Machine-learning estimates, not calculations

{"compound": "2H-MoS2", "space_group": "P6_3/mmc, hexagonal", "system": "Be incorporated on the Mo sublattice complexed with Sc incorporated on the Mo sublattice (Be(Mo)–Sc(Mo))", "method": "surrogate HSE06", "binding energy (positive if they attract) (Be_Mo(-1) + Sc_Mo(-1) → Be_Mo–Sc_Mo(-2)) [eV]": 0.58}
{"compound": "4H-SiC", "space_group": "P6_3mc, hexagonal", "system": "Na incorporated on the C sublattice complexed with interstitial O (Na(C)–O(i))", "method": "ML-predicted HSE06", "remark": "shallow levels aren't counted", "transition level above valence band (+3/+2) [eV]": 0.44}
{"compound": "ordered Hf0.5Zr0.5O2", "space_group": "Pc, monoclinic", "system": "O vacancy complexed with interstitial Mn (V(O)–Mn(i)), atomically ordered alloy", "method": "ML-HSE06", "remark": "shallow levels aren't counted", "transition level above valence band (+7/+6) [eV]": 0.83}
{"compound": "cuprite (Cu2O)", "system": "interstitial Co complexed with interstitial F (Co(i)–F(i))", "method": "ML-predicted HSE06", "binding energy (positive if they attract) (Fermi level at the conduction band's bottom) [eV]": 0.34}
{"compound": "α-quartz GeO2", "system": "diffusion of interstitial C, net charge 0", "method": "ML-predicted HSE06", "migration barrier [eV]": 2.39}
{"compound": "rutile TiO2", "space_group": "P42/mnm", "system": "Be on Ti's site next to interstitial Be", "method": "ML-predicted HSE06", "binding energy (positive if they attract) (Be_Ti(-2) + Be_i(+1) → Be_Ti–Be_i(-1)) [eV]": 0.65}
{"compound": "monoclinic HfO2", "system": "Ta incorporated on the Hf sublattice complexed with interstitial Fe (Ta(Hf)–Fe(i))", "method": "estimated HSE06", "remark": "shallow levels aren't counted", "transition level above valence band (+2/+1) [eV]": 3.26}
{"compound": "diamond cubic Si", "space_group": "Fd-3m", "system": "interstitial Co next to interstitial Mn", "method": "estimated HSE06", "remark": "shallow levels aren't counted", "transition level above valence band (+2/+1) [eV]": 0.56}
{"compound": "Al2O3", "space_group": "C2/m", "system": "Sn migration by the interstitial mechanism, θ-phase, charge +2", "method": "ML-predicted HSE06", "migration barrier [eV]": 1.25}
{"compound": "cubic Sc2O3", "space_group": "Ia-3", "system": "Sn on Sc's site next to interstitial Ni", "method": "ML-HSE06", "binding energy (positive if they attract) (between neutral defects) [eV]": 0.58}
{"compound": "β-Ga2O3", "system": "diffusion of interstitial W, triply positive", "method": "surrogate HSE06", "migration barrier [eV]": 1.5}
{"compound": "wurtzite GaN", "system": "diffusion of interstitial S, doubly positive", "method": "estimated HSE06", "migration barrier [eV]": 1.38}
{"compound": "wurtzite BeO", "space_group": "P6_3mc, hexagonal", "system": "Be-on-O antisite complexed with interstitial Cu (Be(O)–Cu(i))", "method": "ML-estimated HSE06", "binding energy (positive if they attract) (between neutral defects) [eV]": 5.66}
{"compound": "zinc blende GaP", "space_group": "F-43m, cubic", "system": "Sc incorporated on the Ga sublattice complexed with a Ga vacancy (Sc(Ga)–V(Ga))", "method": "ML-predicted HSE06", "binding energy (positive if they attract) (between neutral defects) [eV]": 0.14}
{"compound": "zinc blende InP", "system": "S incorporated on the P sublattice complexed with interstitial Na (S(P)–Na(i))", "method": "estimated HSE06", "binding energy (positive if they attract) (S_P(+1) + Na_i(+1) → S_P–Na_i(+2)) [eV]": -0.42}
{"compound": "hexagonal BN", "system": "diffusion of interstitial Re, net charge 0", "method": "ML-predicted r2SCAN", "migration barrier [eV]": 0.52}
{"compound": "orthorhombic Si2N2O", "system": "diffusion of interstitial Mn, singly positive", "method": "ML-HSE06", "migration barrier [eV]": 0.34}
{"compound": "rock salt MgO", "system": "diffusion of interstitial Au, triply positive", "method": "estimated HSE06", "migration barrier [eV]": 1.57}
{"compound": "CuAu-I ordered InGaAs2", "space_group": "P-4m2", "system": "Zr on In's site next to interstitial Co, an ordered alloy", "method": "ML-HSE06", "binding energy (positive if they attract) (Zr_In(+1) + Co_i(+1) → Zr_In–Co_i(+2)) [eV]": -0.23}
{"compound": "rutile SnO2", "system": "diffusion of interstitial C, doubly positive", "method": "ML-predicted HSE06", "migration barrier [eV]": 1.24}
{"compound": "A-type La2O3", "system": "N incorporated on the O sublattice complexed with interstitial Li (N(O)–Li(i))", "method": "ML-predicted HSE06", "remark": "shallow levels aren't counted", "transition level above valence band (+3/+1) [eV]": 1.8}
{"compound": "zircon-type ZrSiO4", "system": "Be incorporated on the Zr sublattice complexed with an O vacancy (Be(Zr)–V(O))", "method": "surrogate HSE06", "binding energy (positive if they attract) (Be_Zr(-2) + v_O(0) → Be_Zr–v_O(-2)) [eV]": 0.36}
{"compound": "quartz (SiO2)", "space_group": "P3_221, trigonal", "system": "N incorporated on the O sublattice complexed with Zn incorporated on the Si sublattice (N(O)–Zn(Si))", "method": "estimated HSE06", "remark": "shallow levels aren't counted", "transition level above valence band (-1/-2) [eV]": 4.54}
{"compound": "bixbyite In2O3", "space_group": "Ia-3, cubic", "system": "Ga incorporated on the O sublattice complexed with an In vacancy (Ga(O)–V(In))", "method": "estimated HSE06", "binding energy (positive if they attract) (Ga_O(+4) + v_In(0) → Ga_O–v_In(+4)) [eV]": 6.2}
{"compound": "monoclinic ZrO2", "space_group": "P2_1/c, monoclinic", "system": "Ba incorporated on the Zr sublattice complexed with Ta incorporated on the Zr sublattice (Ba(Zr)–Ta(Zr))", "method": "ML-estimated HSE06", "remark": "shallow levels aren't counted", "transition level above valence band (+2/+1) [eV]": 0.54}
{"compound": "wurtzite AlN", "space_group": "P63mc", "system": "Mn on Al's site next to Sc on Al's site", "method": "ML-estimated HSE06", "binding energy (positive if they attract) (Mn_Al(+1) + Sc_Al(0) → Mn_Al–Sc_Al(+1)) [eV]": 0.1}
{"compound": "bulk 2H-WSe2", "system": "diffusion of interstitial Fe, singly positive", "method": "ML-estimated r2SCAN", "migration barrier [eV]": 0.86}
{"compound": "2H-WS2", "system": "Cu incorporated on the W sublattice complexed with O incorporated on the S sublattice (Cu(W)–O(S))", "method": "ML-HSE06", "remark": "shallow levels aren't counted", "transition level above valence band (0/-1) [eV]": 0.21}
{"compound": "bixbyite Y2O3", "system": "Be incorporated on the Y sublattice complexed with Be incorporated on the Y sublattice (Be(Y)–Be(Y))", "method": "estimated HSE06", "binding energy (positive if they attract) (Be_Y(0) + Be_Y(0) → Be_Y–Be_Y(0)) [eV]": 1.32}
{"compound": "diamond-cubic Ge", "system": "diffusion of interstitial Ta, triply positive", "method": "ML-predicted r2SCAN", "migration barrier [eV]": 1.37}
{"compound": "C", "space_group": "Fd-3m", "system": "interstitial Cr next to interstitial H", "method": "ML-estimated HSE06", "binding energy (positive if they attract) (between neutral defects) [eV]": 3.53}
{"compound": "hafnon (HfSiO4)", "system": "Fe incorporated on the Si sublattice complexed with Ga incorporated on the Hf sublattice (Fe(Si)–Ga(Hf))", "method": "ML-estimated HSE06", "binding energy (positive if they attract) (Fe_Si(-2) + Ga_Hf(-1) → Fe_Si–Ga_Hf(-3)) [eV]": -0.29}